amorphous Nb36Hf32Zr17P15 oxide | ML-r²SCAN+rVV10 (remark: a learned potential made the glass) | formation energy per atom: -3.17 eV per atom
amorphous Si24Ge19As11Ga46 | ML-r²SCAN+rVV10 (remark: a learned potential made the glass) | formation energy per atom: 0.05 eV per atom
glassy Ni57Zr32Cu11 | ML-r2SCAN meta-GGA (remark: a learned potential made the glass) | formation energy per atom: -0.28 eV per atom
amorphous Si80In12Ba5Sn3 oxide | ML-r²SCAN+rVV10 (remark: a learned potential made the glass) | formation energy per atom: -2.80 eV per atom
amorphous N39H45Cr16 at 1.297 g/cm³ | ML-r²SCAN+rVV10 (remark: a learned potential made the glass) | formation energy per atom: -0.31 eV per atom
Al2O3-P2O5 glass (molar ratio 92:8) | ML-r²SCAN+rVV10 (remark: a learned potential made the glass) | formation energy per atom: -3.15 eV per atom
amorphous Ge33In22Te29As16 | ML-r²SCAN+rVV10 (remark: a learned potential made the glass) | formation energy per atom: -0.04 eV per atom
C13H20Si67 glass (mass density 2.200 g cm⁻³) | ML-r²SCAN+rVV10 (remark: a learned potential made the glass) | formation energy per atom: 0.22 eV per atom
glassy La77Si23 | ML-r²SCAN+rVV10 (remark: a learned potential made the glass) | formation energy per atom: -0.29 eV per atom
glassy Co77W18Y5 | ML-r2SCAN meta-GGA (remark: a learned potential made the glass) | formation energy per atom: 0.20 eV per atom
As63Se37 glass | ML-r²SCAN+rVV10 (remark: a learned potential made the glass) | formation energy per atom: 0.03 eV per atom
Si0.81Hf0.19O0.67N0.89 glass | ML-r²SCAN+rVV10 (remark: a learned potential made the glass) | formation energy per atom: -1.93 eV per atom
Y77N23 glass (mass density 2.513 g cm⁻³) | ML-r²SCAN+rVV10 (remark: a learned potential made the glass) | formation energy per atom: -0.62 eV per atom
SiO2–BaO–TiO2–B2O3 glass (73.5 mol% SiO2, 13.3 mol% BaO, 11.2 mol% TiO2, 2 mol% B2O3) | ML-r²SCAN+rVV10 (remark: a learned potential made the glass) | formation energy per atom: -3.05 eV per atom
B32C25N7Si36 glass (mass density 2.683 g cm⁻³) | ML-r²SCAN+rVV10 (remark: a learned potential made the glass) | formation energy per atom: 0.09 eV per atom
amorphous Ga71La17Al12 oxide | ML-r²SCAN+rVV10 (remark: a learned potential made the glass) | formation energy per atom: -2.47 eV per atom
Si81H11S8 glass (mass density 2.357 g cm⁻³) | ML-r²SCAN+rVV10 (remark: a learned potential made the glass) | formation energy per atom: 0.18 eV per atom
CaO–HfO2 glass (59 mol% CaO, 41 mol% HfO2) | ML-r²SCAN+rVV10 (remark: a learned potential made the glass) | formation energy per atom: -3.45 eV per atom
Al2O3–SiO2–Y2O3 glass (33.1 mol% Al2O3, 52.9 mol% SiO2, 14 mol% Y2O3) | ML-r²SCAN+rVV10 (remark: a learned potential made the glass) | formation energy per atom: -3.24 eV per atom
Se72Sb25Te3 glass | ML-r²SCAN+rVV10 (remark: a learned potential made the glass) | formation energy per atom: -0.07 eV per atom
S56Ge34As10 glass | ML-r²SCAN+rVV10 (remark: a learned potential made the glass) | formation energy per atom: -0.20 eV per atom
amorphous La55Zn45 oxynitride with 52% N | ML-r²SCAN+rVV10 (remark: a learned potential made the glass) | formation energy per atom: -1.89 eV per atom
Nb2O5–Ta2O5–B2O3–GeO2 glass (64.8 mol% Nb2O5, 12 mol% Ta2O5, 8.3 mol% B2O3, 14.8 mol% GeO2) | ML-r²SCAN+rVV10 (remark: a learned potential made the glass) | formation energy per atom: -2.75 eV per atom
amorphous Hf60Ta33Zr7 oxide | ML-r²SCAN+rVV10 (remark: a learned potential made the glass) | formation energy per atom: -3.48 eV per atom
ZrO2–Al2O3–Nb2O5 glass (70.1 mol% ZrO2, 22.7 mol% Al2O3, 7.1 mol% Nb2O5) | ML-r²SCAN+rVV10 (remark: a learned potential made the glass) | formation energy per atom: -3.42 eV per atom
amorphous Fe92Zn8 oxide | ML-r²SCAN+rVV10 (remark: a learned potential made the glass) | formation energy per atom: -1.95 eV per atom
amorphous B35C28N27H10 at 3.016 g/cm³ | ML-r²SCAN+rVV10 (remark: a learned potential made the glass) | formation energy per atom: -0.18 eV per atom
amorphous Si47Mo33Mg20 oxide | ML-r²SCAN+rVV10 (remark: a learned potential made the glass) | formation energy per atom: -2.70 eV per atom
amorphous Zr89Al11 oxynitride with 39% N | ML-r²SCAN+rVV10 (remark: a learned potential made the glass) | formation energy per atom: -2.80 eV per atom
glassy Fe74B15Cr11 | ML-r2SCAN meta-GGA (remark: a learned potential made the glass) | formation energy per atom: 0.13 eV per atom
glassy Co77Al15Ni8 | ML-r2SCAN meta-GGA (remark: a learned potential made the glass) | formation energy per atom: -0.01 eV per atom
amorphous As14Se56S30 | ML-r²SCAN+rVV10 (remark: a learned potential made the glass) | formation energy per atom: 0.07 eV per atom